Surrogate-model predictions

According to ML-estimated r2SCAN+rVV10, cubic SiC2N4(110) with an orthorhombic Ca3SiO(001) overlayer has a separation work of 1.3 J/m^2.
At the ML-estimated r2SCAN+rVV10 level, the ZnWO4(010) (wolframite type)–CuZn(110) interface (remark: this method failed a lab check: a work of adhesion's change between two substrates) shows an ideal work of separation (W_sep) of 0.7 J/m^2.
At the ML-estimated r2SCAN+rVV10 level, C40 NbGe2(10-10) with an orthorhombic Ni3B(001) overlayer shows a separation work of 4.2 J/m^2.
According to ML-estimated r2SCAN+rVV10, P63/mcm Hf5Al3N(10-10) on Fddd Sc2Te3(001) (remark: this method failed a lab check: work of separation) has a separation work of 1.1 J/m^2.
According to ML-estimated r2SCAN+rVV10, rutile RuO2(110) with an α-W(100) overlayer has a separation work of 5.3 J/m^2.
At the ML-estimated r2SCAN+rVV10 level, P6/mmm YGa2(0001) on Fd-3m HfMo2(111) shows a separation work of 4.1 J/m^2.
According to ML-estimated r2SCAN+rVV10, Fm-3m Co2MnSi(110) on I-43d Y2C3(110) has a separation work of 2.6 J/m^2.
According to ML-estimated r2SCAN+rVV10, rhombohedral ZnSnF6(01-12) with a tetragonal CuInS2(101) overlayer has a separation work of 0.5 J/m^2.
At the ML-estimated r2SCAN+rVV10 level, P63mc BeO(10-10) on Pm-3m Na3OCl(110) shows a separation work of 0.8 J/m^2.
According to ML-estimated r2SCAN+rVV10, trigonal CaZn2As2(0001) with a rhombohedral Sr2NI(0001) overlayer has a separation work of 0.2 J/m^2.
At the ML-estimated r2SCAN+rVV10 level, cubic TiW(110) [bcc (110)] with a fcc Au(100) overlayer shows a separation work of 4.1 J/m^2.
According to ML-estimated r2SCAN+rVV10, hcp Er(0001) with a CrB-type TaB(001) overlayer has a separation work of 3.7 J/m^2.
At the ML-estimated r2SCAN+rVV10 level, P63/mmc WB2(0001) on Fm-3m Co(100) shows a separation work of 5.9 J/m^2.
According to ML-estimated r2SCAN+rVV10, Fm-3m ErSb(100) on Im-3m Li(100) has a separation work of 1.3 J/m^2.
At the ML-estimated r2SCAN+rVV10 level, hexagonal Ti(0001) with a tetragonal Hf3Te2(001) overlayer shows a separation work of 2.1 J/m^2.
According to ML-estimated r2SCAN+rVV10, D8m V5Si3(101) with an orthorhombic TiSi(210) overlayer has a separation work of 3.5 J/m^2.
At the ML-estimated r2SCAN+rVV10 level, RuAl(110) on Si-ended RuSi(111) (caesium chloride structure) (remark: this method has passed no lab check, and failed one on pairs that react) shows an ideal work of separation (W_sep) of 3.9 J/m^2.
According to ML-estimated r2SCAN+rVV10, Fd-3m LaNi2(110) on P-62m Pd2Ge(10-10) has a separation work of 2.9 J/m^2.
At the ML-estimated r2SCAN+rVV10 level, monoclinic TaSe3(10-1) with a MAX-phase Ti2AlN(0001) overlayer shows a separation work of 2.6 J/m^2.
According to ML-estimated r2SCAN+rVV10, cubic NbO(100) with a NaCl-type TbTe(100) overlayer has a separation work of 2.2 J/m^2.
According to ML-estimated r2SCAN+rVV10, cubic MgAl2O4(110) with an orthorhombic LaScO3(100) overlayer has a separation work of 2.8 J/m^2.
According to ML-estimated r2SCAN+rVV10, NaCl-type ThGe(100) with a trigonal Sb2Te(0001) overlayer has a separation work of 0.8 J/m^2.
At the ML-estimated r2SCAN+rVV10 level, cubic Cu3VS4(100) with a tetragonal FePt(001) overlayer (remark: this method failed a lab check: work of separation) shows a separation work of 2.5 J/m^2.
According to ML-estimated r2SCAN+rVV10, hexagonal MgTe(11-20) with a rhombohedral LaAlO3(01-12) overlayer has a separation work of 1.5 J/m^2.